According to an ML model of a dielectric-dependent hybrid+SOC, the Ba0.5Pb0.5Hf0.25Ti0.75O3/KTaO3 interface, strained to LSAT (001) (remark: this method failed a lab check) has a valence-band edge of Ba0.5Pb0.5Hf0.25Ti0.75O3 above that of KTaO3 of 1.21 eV.
According to an ML model of a dielectric-dependent hybrid+SOC, the BiScO3/Ba0.5Sr0.5Zr0.25Ti0.75O3 interface, strained to Sr0.5Ca0.5ZrO3 (001) (remark: this method failed a lab check) has a valence-band edge of BiScO3 above that of Ba0.5Sr0.5Zr0.25Ti0.75O3 of 0.58 eV.
At the ML model of a dielectric-dependent hybrid+SOC level, the SrGeO3/NaSbO3 interface, strained to SrTiO3 (001) (remark: this method failed a lab check) shows a valence-band edge of SrGeO3 above that of NaSbO3 of 0.94 eV.
At the ML model of a dielectric-dependent hybrid+SOC level, the KNb0.75Sb0.25O3/LaScO3 interface, strained to LaSc0.25In0.75O3 (001) (remark: this method failed a lab check) shows a valence-band edge of KNb0.75Sb0.25O3 above that of LaScO3 of 0.08 eV.